Q: What does ML-HSE give for Ca₁₂SnGe₃Cl₈ [R3̄]?
A: The estimated band gap is 0.91 eV.